This document contains no calculations or measurements, only machine-learned estimates of what each named method would give. Some random noise has been added.

For a system consisting of the As_Ge substitutional defect where Pd₂Ge (Fe2P type) meets Ge(111) (remark: an idealized interface), the ML-estimated r2SCAN meta-GGA interfacial dopant segregation energy is -1.2 eV.
With ML-estimated r2SCAN meta-GGA, the best-site segregation energy for the bismuth-on-Si substitution at the Si(111) face beneath a layer of K (remark: an idealized interface) is -2.1 eV.
The complex binding energy (neutral pair from neutral constituents, energy cost of separating the pair) for an O atom occupying a Se lattice site complexed with a F atom occupying a Se lattice site in 2H-Se2W, according to ML-estimated HSE06 hybrid DFT, is 0.9 eV.
For the E_bind (positive if bound) for neutral defects of a complex of a F-on-O substitution and a Cr interstitial (F_{O}–Cr_{i}) in ceria (CeO2), ML-estimated HSE06 hybrid DFT yields about 0.4 eV.
In the ML-estimated r2SCAN meta-GGA description of substitutional beryllium on the Ge site where VNi₂ meets Ge(001) (remark: an idealized interface), the segregation energy per dopant atom is -0.8 eV.
Result for a pair made of an interstitial Au atom and an interstitial N atom in rutile SnO2, ML-estimated HSE06 hybrid DFT level, binding energy of the complex for neutral pair from neutral constituents (> 0 is attractive): 1.29 eV.
The ML-estimated HSE06 hybrid DFT E_bind (neutral pair from neutral constituents, energy released on pairing) for a defect pair of substitutional Bi on the Si site and substitutional Ge on the Si site in hafnon (HfSiO4) is about 0.4 eV.
Evaluating the binding energy of the complex (neutral pair from neutral constituents, isolated defects minus complex) for Pd on Cu's site next to interstitial vanadium in Cu2O (Pn-3m) with ML-estimated HSE06 hybrid DFT gives 0.7 eV.
For the C_i defect at the plane of contact between VGe₂ and SiGe(110) (remark: an idealized interface), the interfacial dopant segregation energy expected from ML-estimated r2SCAN meta-GGA is -2.90 eV.
With ML-estimated r2SCAN meta-GGA, the best-site segregation energy for a single lithium interstitial where Co (hcp) meets Si(001) (remark: an idealized interface) is -0.78 eV.
Method: ML-estimated r2SCAN meta-GGA; property: relaxed work of adhesion; structure: an overlayer of Mo(110) on CoSi(110) with 11.1 atoms of manganese per square nanometre at the buried interface (remark: not checked against measurements); value: 4.44 J/m².
The entry for an extra chlorine atom between lattice sites at the interface of Hf₃Si₂ on Si(001) (remark: an idealized interface) records the ML-estimated r2SCAN meta-GGA dopant segregation energy (positive if the dopant prefers the semiconductor interior to every interface site) as about -2.7 eV.
Note that the ML-estimated HSE06 hybrid DFT association energy (isolated defects minus complex) for neutral defects for a complex of interstitial F and a Se-on-O substitution in zircon-type HfSiO4 is 1.08 eV.
For the V<sub>Mo</sub>–N<sub>i</sub> pair in 2H-molybdenum(IV) sulfide (P6<sub>3</sub>/mmc), the ML-estimated HSE06 hybrid DFT association energy (isolated defects minus complex) for neutral pair from neutral constituents is about 2.67 eV.
With the ML-estimated r2SCAN meta-GGA functional, the segregation energy (final minus initial energy as the dopant leaves the semiconductor interior for the best interface site) for arsenic occupying one Ge site at the interface of RhSi on Ge(001) (remark: an idealized interface) works out to -1.36 eV.
In ML-estimated HSE06 hybrid DFT, the binding energy (positive if they attract) (between neutral defects) associated with a Te–O defect pair (Te_C–O_C) in 4H-SiC is 1.7 eV.
